Surrogate-model predictions

With surrogate r2SCAN+rVV10, we obtain for tetragonal CoSn$_2$ (100) on a CsCl-type TbMg (110) substrate a work of separation of 1.96 J/m².

With surrogate r2SCAN+rVV10, we obtain for cubic CoGa (111) on a cubic RhSi (100) substrate a work of separation of 3.89 J/m².

Calculations on P4/mmm MnPt(110) on Fm-3m Ir2P(110) with surrogate r2SCAN+rVV10 yield a work of separation of 3.85 J/m².

With surrogate r2SCAN+rVV10, we obtain for fcc Cu (111) on a cubic antiperovskite K$_3$OI (100) substrate (remark: this method failed a lab check: work of separation) a work of separation of 1.02 J/m².

Calculations on Cu3Au-type VIr$_3$ (110) on a cubic InAs (110) substrate with surrogate r2SCAN+rVV10 (remark: this method failed a lab check: work of separation) yield a work of separation of 2.64 J/m².

Calculations on rhombohedral RbLuO$_2$ (0001) on a hexagonal ZnO (0001)A substrate with surrogate r2SCAN+rVV10 yield a work of separation of 0.82 J/m².

Calculations on P63/mmc MoS2(0001) on I41/a AgTcO4(001) with surrogate r2SCAN+rVV10 yield a work of separation of 0.32 J/m².

With surrogate r2SCAN+rVV10, we obtain for α-Ta (110) on a cubic K$_2$O (111) substrate (remark: this method failed a lab check: work of separation) a work of separation of 0.47 J/m².

With surrogate r2SCAN+rVV10, we obtain for B2 TmTl (100) on a marcasite-type NiSb$_2$ (010) substrate a work of separation of 2.51 J/m².

With surrogate r2SCAN+rVV10, we obtain for orthorhombic ZrPtGe (001) on a cubic ZnSe (110) substrate (remark: this method failed a lab check: work of separation) a work of separation of 1.14 J/m².

Calculations on Pt$_3$Sn (111) on a Ta$_2$B (101) (CuAl2 structure) substrate with surrogate r2SCAN+rVV10 (remark: this method has passed no lab check, and failed one on pairs that react) yield a work of separation of 4.37 J/m².

With surrogate r2SCAN+rVV10, we obtain for P63/mmc La(0001) on P63/mmc Ti2InN(0001) a work of separation of 2.77 J/m².

With surrogate r2SCAN+rVV10, we obtain for tetragonal Bi$_2$O$_2$Te (101) on an orthorhombic RuSb$_2$ (010) substrate a work of separation of 0.4 J/m².

With surrogate r2SCAN+rVV10, we obtain for monoclinic ZnAs$_2$ (100) on a tetragonal BaTiO$_3$ (100) substrate a work of separation of 0.62 J/m².

Calculations on Al (111) on a ZrO$_2$ (210) (polar orthorhombic hafnia structure) substrate with surrogate r2SCAN+rVV10 (remark: this method failed a lab check: a work of adhesion's change between two substrates) yield a work of separation of 1.29 J/m².

With surrogate r2SCAN+rVV10, we obtain for orthorhombic V$_2$C (111) on a cubic MgPd (100) substrate a work of separation of 3.63 J/m².

With surrogate r2SCAN+rVV10, we obtain for cubic Sc$_3$InN (110) on a cubic ZnTe (110) substrate (remark: this method failed a lab check: work of separation) a work of separation of 1.81 J/m².

Calculations on cubic LuPd (110) on a tetragonal AgInSe$_2$ (110) substrate with surrogate r2SCAN+rVV10 (remark: this method failed a lab check: work of separation) yield a work of separation of 1.83 J/m².

Calculations on Re (0001) on a N-terminated Ta$_2$N (11$\bar{2}$1) (ε-Fe2N structure) substrate with surrogate r2SCAN+rVV10 (remark: this method has passed no lab check, and failed one on pairs that react) yield a work of separation of 3.58 J/m².

Calculations on hexagonal Co (10$\bar{1}$1) on a monoclinic MgWO$_4$ (010) substrate with surrogate r2SCAN+rVV10 (remark: this method failed a lab check: work of separation) yield a work of separation of 0.82 J/m².

With surrogate r2SCAN+rVV10, we obtain for R-3 BaSnF6(11-20) on Fm-3m CaF2(110) a work of separation of 0.44 J/m².

Calculations on orthorhombic TiGe$_2$ (010) on a cubic AlSb (100) substrate with surrogate r2SCAN+rVV10 (remark: this method failed a lab check: work of separation) yield a work of separation of 1.4 J/m².

Calculations on monoclinic HfTe$_3$ (001) on a tetragonal Zr$_5$Te$_4$ (110) substrate with surrogate r2SCAN+rVV10 yield a work of separation of 0.83 J/m².

With surrogate r2SCAN+rVV10, we obtain for cubic PbTe (100) on a rhombohedral LiRhO$_2$ (10$\bar{1}$4) substrate a work of separation of 0.98 J/m².

Calculations on tetragonal WSi$_2$ (001) on an orthorhombic perovskite SrNbO$_3$ (010) substrate with surrogate r2SCAN+rVV10 yield a work of separation of 2.2 J/m².

Calculations on cubic TaIr$_3$ (111) on a cubic GaAs (110) substrate with surrogate r2SCAN+rVV10 (remark: this method failed a lab check: work of separation) yield a work of separation of 2.61 J/m².

Calculations on cubic Nb$_3$Ge (100) on an anti-K2NiF4-type Ca$_4$P$_2$O (001) substrate with surrogate r2SCAN+rVV10 (remark: this method failed a lab check: work of separation) yield a work of separation of 1.75 J/m².

With surrogate r2SCAN+rVV10, we obtain for hexagonal V$_2$AlC (0001) on a trigonal Li$_2$ZrF$_6$ (10$\bar{1}$1) substrate (remark: this method failed a lab check: work of separation) a work of separation of 0.54 J/m².

With surrogate r2SCAN+rVV10, we obtain for hexagonal Tc (0001) on a hexagonal Cr$_2$AlC (0001) substrate a work of separation of 6.05 J/m².

Calculations on cubic Nb$_3$Sn (110) on an antifluorite K$_2$S (110) substrate with surrogate r2SCAN+rVV10 (remark: this method failed a lab check: work of separation) yield a work of separation of 1.35 J/m².

Calculations on cubic ZnS (110) on an orthorhombic SiS$_2$ (110) substrate with surrogate r2SCAN+rVV10 yield a work of separation of 0.17 J/m².

With surrogate r2SCAN+rVV10, we obtain for L12-ordered CuAu$_3$ (111) on an orthorhombic SrZnO$_2$ (001) substrate (remark: this method failed a lab check: work of separation) a work of separation of 1.3 J/m².